Machine-learning estimates, not calculations

P63/mmc Be(0001) on P21/c As2Se3(010) was studied in estimated r²SCAN+rVV10 (remark: this method failed a lab check: work of separation), where its separation work equals 0.33 J/m².
a P6_3/mmc Pt2Si3(10-10)/R-3m NaErS2(10-14) stack was studied in estimated r²SCAN+rVV10 (remark: this method failed a lab check: work of separation), where its separation work equals 0.94 J/m².
a Fm-3m calcium(110)/Fd-3m TiW(110) [bcc (110)] stack was studied in estimated r²SCAN+rVV10, where its separation work equals 1.87 J/m².
Within estimated r²SCAN+rVV10, a Cmcm CaAg(001)/P6_422 tantalum disilicide (10-10) stack is found to have a separation work of 2.12 J/m².